Predictions of a model fitted to DFT

Ba3Si5Ag22Te12Se12 (#121) by ML-HSE -> formation energy -0.5 eV/atom
Sc3Mg2Al (#164) by ML-r²SCAN -> formation energy -0.2 eV/atom